Estimates from a network trained on simulations for possibly hypothetical materials (not calculations):

Task: estimate the ML-r2SCAN+rVV10 result for rhombohedral SnHfSe$_2$ (R$\bar{3}$m, rhombohedral).
Answer: width of hyperbolic range 0.17 eV

Task: estimate the ML-r²SCAN result for monoclinic Ag$_5$TeF$_5$ (C2/m, monoclinic).
Answer: width of hyperbolic range 0.67 eV

Task: estimate the ML-r²SCAN result for hexagonal Sc$_2$Al$_3$CuHf$_3$ (P$\bar{6}$2m, hexagonal).
Answer: width of hyperbolic range 0.00 eV

Task: estimate the ML-r²SCAN result for rhombohedral Ni$_7$Zn$_{16}$La$_2$Li (R$\bar{3}$m, rhombohedral).
Answer: width of hyperbolic range 0.00 eV

Task: estimate the ML-r²SCAN result for LaSc6Zn4Cu9Pd (P4/nmm).
Answer: width of hyperbolic range 0.00 eV

Q: What does ML-r²SCAN give for NbNiC2 (P-6m2)?
A: The width of hyperbolic range is 0.00 eV.

Task: estimate the ML-r²SCAN result for trigonal CrMo$_3$Si$_2$C$_2$ (P3m1, trigonal).
Answer: width of hyperbolic range 0.00 eV

Q: What does ML-r²SCAN give for hexagonal Ag$_6$Rh$_2$Sr (P6/mmm, hexagonal)?
A: The width of hyperbolic range is 0.00 eV.

Task: estimate the ML-r²SCAN result for tetragonal CrSc$_2$Si$_2$ (P4/mbm, tetragonal).
Answer: width of hyperbolic range 0.00 eV

Task: estimate the ML-r²SCAN result for ZrNb2Fe (C2/m).
Answer: width of hyperbolic range 0.00 eV

Q: What does ML-r²SCAN give for tetragonal AlRu$_4$P$_3$ (P4/mmm, tetragonal)?
A: The width of hyperbolic range is 0.00 eV.

Q: What does ML-r²SCAN give for monoclinic ZnPt$_3$Pd (C2/m, monoclinic)?
A: The width of hyperbolic range is 0.00 eV.

Q: What does ML-r²SCAN give for tetragonal Ni$_4$BaGe$_2$ (P4$_2$/mnm, tetragonal)?
A: The width of hyperbolic range is 0.00 eV.

Q: What does ML-r2SCAN+rVV10 give for GeIr2O7 (P2/m)?
A: The width of hyperbolic range is 0.00 eV.

Q: What does ML-r²SCAN give for tetragonal ordered Hf$_{0.5}$Zr$_{2.5}$Pd$_2$ (P4/mmm, tetragonal)?
A: The width of hyperbolic range is 0.00 eV.

Task: estimate the ML-r2SCAN+rVV10 result for PrTi2PdSe5 (Cm, monoclinic).
Answer: width of hyperbolic range 0.00 eV

Task: estimate the ML-r²SCAN result for hexagonal HgAgYb (P$\bar{6}$2m, hexagonal).
Answer: width of hyperbolic range 0.00 eV

Q: What does ML-r²SCAN give for tetragonal Ga$_4$LaSi$_2$ (P4/mmm, tetragonal)?
A: The width of hyperbolic range is 0.00 eV.

Task: estimate the ML-r²SCAN result for monoclinic Rh$_2$NiCr$_2$ (C2/m, monoclinic).
Answer: width of hyperbolic range 0.00 eV

Task: estimate the ML-r²SCAN result for tetragonal Ir$_5$Zr$_3$ (P4/mmm, tetragonal).
Answer: width of hyperbolic range 0.00 eV

Task: estimate the ML-r²SCAN result for orthorhombic Pd$_3$ScY$_4$ (Pmmm, orthorhombic).
Answer: width of hyperbolic range 0.00 eV

Q: What does ML-r²SCAN give for orthorhombic Sn$_2$V$_6$Th$_9$Ge$_4$ (Pmma, orthorhombic)?
A: The width of hyperbolic range is 0.00 eV.

Task: estimate the ML-r²SCAN result for orthorhombic Au$_4$Mg$_4$Ag$_3$ (Immm, orthorhombic).
Answer: width of hyperbolic range 0.00 eV

Q: What does ML-r²SCAN give for monoclinic Ga$_7$InTh$_{12}$P$_8$ (Cm, monoclinic)?
A: The width of hyperbolic range is 0.00 eV.

Q: What does ML-r²SCAN give for orthorhombic Al$_3$AgCu$_4$ (Pmma, orthorhombic)?
A: The width of hyperbolic range is 0.00 eV.

Q: What does ML-r²SCAN give for rhombohedral Ta$_{13}$Mg$_4$BC$_{12}$ (R$\bar{3}$m, rhombohedral)?
A: The width of hyperbolic range is 0.00 eV.

Task: estimate the ML-r²SCAN result for rhombohedral RuZrC$_2$ (R$\bar{3}$m, rhombohedral).
Answer: width of hyperbolic range 0.00 eV

Task: estimate the ML-r²SCAN result for rhombohedral Ga$_6$Cu$_2$Si$_6$Pd$_{13}$W (R$\bar{3}$m, rhombohedral).
Answer: width of hyperbolic range 0.00 eV

Task: estimate the ML-r²SCAN result for Hf2Si3S (Cmcm).
Answer: width of hyperbolic range 0.09 eV

Q: What does ML-r²SCAN give for orthorhombic TiY$_{12}$Al$_3$ (Ibam, orthorhombic)?
A: The width of hyperbolic range is 0.00 eV.

Task: estimate the ML-r2SCAN+U result for orthorhombic Ta$_2$LaSrO$_6$ (Fddd, orthorhombic).
Answer: width of hyperbolic range 0.03 eV

Q: What does ML-r2SCAN+rVV10 give for monoclinic IrS$_2$ (C2/m, monoclinic)?
A: The width of hyperbolic range is 0.05 eV.